Machine-learning estimates, not calculations

| crystal | space group | system | functional | remark | result |
|---|---|---|---|---|---|
| HfZrO4 | Pc | one Be atom in place of a host Hf atom adjacent to F occupying one O site, an ordered alloy | ML-HSE06 | shallow levels aren't counted | ε(+1/-1) above the valence band maximum 1.1 eV |
| sphalerite ZnSe | - | Se on Zn's site next to W on Zn's site | surrogate HSE06 | shallow levels aren't counted | energy of the 0/-1 transition above the valence band top 2.01 eV |